Properties predicted by machine learning (not first-principles results)

At the ML-DFT-r2SCAN level, the largely disordered BeTi/a-ZrO2 interface (remark: a learned potential made the glass) shows an unrelaxed work of separation of 4.6 J/m².
At the ML-DFT-r2SCAN level, crystalline Mo3ScN4 on amorphous SiO2 (remark: a learned potential made the glass) shows an unrelaxed work of separation of 1.0 J/m².